| compound | symmetry | functional | result |
|---|---|---|---|
| RaSi2B2O8 | P-1 | ML-DFT (r2SCAN) | optical permittivity ε_opt 2.92 |
| Sr2Ag(PO4)2 | C2/m | ML-hybrid DFT (HSE06) | optical permittivity ε_opt 3.02 |
| RbP4O6I | P6/mmm | ML-r²SCAN and r²SCAN+rVV10 | optical permittivity ε_opt 3.42 |
| TiGeF10 | I41md | ML-hybrid DFT (HSE06) | optical permittivity ε_opt 2.01 |
| CaMgNbBO6 | P21 | ML-r²SCAN and HSE06 | optical permittivity ε_opt 3.61 |
| CsErO2 | R-3m | ML-DFT (r2SCAN) | optical dielectric constant calculated with r2SCAN 3.84 |
| NaK4Cl5 | P3 | ML-DFT (r2SCAN) | optical dielectric constant calculated with r2SCAN 2.27 |
| K4HgBiBr3Cl6 | P3121 | ML-r²SCAN and r²SCAN+rVV10 | optical permittivity ε_opt 3.09 |
| Nd3NbO7 | P-1 | ML-DFT (r2SCAN) | optical permittivity ε_opt 4.61 |
| Ca3GaAs3 | Cmce | ML-r²SCAN and r²SCAN+rVV10 | optical permittivity ε_opt 9.0 |
| CuRuMoO6 | C2/c | ML-PBEsol+U | optical permittivity ε_opt 11.2 |
| caesium tetrachlorogallate | Pnma | ML-r²SCAN and r²SCAN+rVV10 | optical permittivity ε_opt 2.54 |
| Mg4P6N12Se | I-43m | ML-DFT (r2SCAN) | optical permittivity ε_opt 3.75 |
| NaSi2P3 | Cmc21 | ML-r²SCANh | optical permittivity ε_opt 7.64 |
| AuInI4 | C2/c | ML-r²SCAN+rVV10 and HSE06 | optical permittivity ε_opt 4.62 |
| cadmium selenogallate | I-4 | ML-DFT (r2SCAN) | optical dielectric constant calculated with r2SCAN 6.56 |